Mn6Ga3As2PO21 (C222, No. 21) by ML-r2SCAN+U => elastic constant (C66) 51 GPa